The numbers that follow are not calculations or measurements: all are machine-learned estimates of what the specified method would give. Some random noise has been added.

In the case of W(110) bonded to TiN(110) with F at an areal density of 4.0 nm^-2 in between (remark: this method has passed no lab check, and failed one on pairs that react), the relaxed work of separation from ML-estimated r²SCAN+rVV10 is 1.3 J/m².
Note on a vacancy of C next to Sc on C's site in C (Fd-3m): association energy (isolated defects minus complex) for neutral pair from neutral constituents with ML-estimated HSE06 hybrid DFT is about 7.7 eV.
For the interfacial dopant segregation energy for In substituting for Si sitting between the AgZn film and the Si(111) surface (remark: an idealized interface), the ML-estimated r2SCAN meta-GGA value is about -1.02 eV.
For the scandium–zinc complex (Sc_W–Znᵢ) in 2H-tungsten disulfide, the binding energy (neutral defects, positive if bound) at the ML-estimated HSE06 hybrid DFT level of theory is 1.92 eV.
